Q: What does ML-DFT-r2SCAN give for Hf2Co3Sc4 (Fmmm)?
A: The heat of formation is -0.2 eV per atom.

Task: estimate the ML-DFT-r2SCAN result for a-Al2O3 with a Bi3Hf metal gate, with 7 interfacial O atoms per nm² (remark: a learned potential made the glass).
Answer: unrelaxed work of adhesion 2.7 J m⁻²

Q: What does ML-DFT-r2SCAN give for Rh as a dilute alloying solute in Pd?
A: The dissolution energy from the elemental solute is 0.2 eV.

Q: What does ML-r²SCAN+rVV10 give for Ce(001)/InTaO4(010) (remark: this method failed a lab check)?
A: The ideal work of separation (W_sep) is 2.7 J m⁻².